Machine-learning estimates, not calculations

formula, space group, system, method, migration barrier [eV]
InP, F-43m, "N migration by the interstitial mechanism, zinc-blende, charge +2", ML-DFT-HSE06, 1.65
In2O3, Ia-3, "As migration by the interstitial mechanism, bixbyite, charge +1", ML-DFT-HSE06, 1.09